Machine-learning estimates, not calculations

With ML-predicted HSE06 hybrid DFT, we obtain for the complex formed by an Al dopant on a Si site and a Sb dopant on a C site in 3C-silicon carbide (remark: shallow levels aren't counted) an ε(+1/0) − E_v of 0.26 eV.